Values estimated by a neural network for known or invented materials.

Compound & Space group & Method & ΔH$_f$ [eV per atom] \\
\hline
Y$_9$Mn$_5$Ag$_2$Ge$_{11}$Pt$_6$ & Cm & ML-r²SCAN & -0.87 \\